Machine-learning estimates, not calculations

cubic CoSi2(110) deposited on A15 Cr3Si(110) was studied in surrogate r²SCAN+rVV10, where its interfacial work of separation equals 5.2 J m⁻².

Within surrogate r²SCAN+rVV10, Pm-3m SrMg(100) on Fm-3m SrCl2(111) (remark: this method failed a lab check: work of separation) is found to have an interfacial work of separation of 0.3 J m⁻².

Pnma MgB4(001) on Pbcn AlTaO4(001) was studied in surrogate r²SCAN+rVV10, where its interfacial work of separation equals 1.4 J m⁻².

tetragonal Cu2ZnSiTe4(001) deposited on tetragonal SrS2(001) was studied in surrogate r²SCAN+rVV10, where its interfacial work of separation equals 0.8 J m⁻².

Within surrogate r²SCAN+rVV10, NiAs-type RhTe(10-10) deposited on orthorhombic ZrGeTe4(010) (remark: this method failed a lab check: work of separation) is found to have an interfacial work of separation of 0.5 J m⁻².

rhombohedral YOF(0001) deposited on hexagonal InGaO3(10-12) was studied in surrogate r²SCAN+rVV10, where its interfacial work of separation equals 1.2 J m⁻².

Within surrogate r²SCAN+rVV10, D8m V5Si3(100) deposited on orthorhombic Rb2ZnCl4(011) (remark: this method failed a lab check: work of separation) is found to have an interfacial work of separation of 0.9 J m⁻².

MAX-phase Zr2InN(0001) deposited on rhombohedral B13C2(0001) was studied in surrogate r²SCAN+rVV10, where its interfacial work of separation equals 5.2 J m⁻².

Within surrogate r²SCAN+rVV10, cubic TaC(100) deposited on cubic PbS(111) (remark: this method failed a lab check: work of separation) is found to have an interfacial work of separation of 0.6 J m⁻².

trigonal La2O2S(01-11) deposited on trigonal BaMg2Bi2(10-11) was studied in surrogate r²SCAN+rVV10, where its interfacial work of separation equals 0.7 J m⁻².

Within surrogate r²SCAN+rVV10, tetragonal TaP(101) deposited on bcc Na(110) is found to have an interfacial work of separation of 1.8 J m⁻².

Within surrogate r²SCAN+rVV10, Im-3m Ir3Ge7(110) on F-43m TiCoSb(110) (remark: this method failed a lab check: work of separation) is found to have an interfacial work of separation of 3 J m⁻².

Within surrogate r²SCAN+rVV10, rhombohedral SrSn2As2(0001) deposited on hexagonal GaS(0001) (remark: this method failed a lab check: work of separation) is found to have an interfacial work of separation of 0.3 J m⁻².

Within surrogate r²SCAN+rVV10, TaN(10-10) [P-62m] deposited on orthorhombic ZrPtGe(001) is found to have an interfacial work of separation of 3.4 J m⁻².

hexagonal Sr(10-11) deposited on hexagonal Cr2AlC(0001) was studied in surrogate r²SCAN+rVV10, where its interfacial work of separation equals 2 J m⁻².

the Sr(111)–Co-terminated FeSi-type CoSi(111) interface was studied in surrogate r²SCAN+rVV10 (remark: this method has passed no lab check, and failed one on pairs that react), where its interfacial work of separation equals 2.2 J m⁻².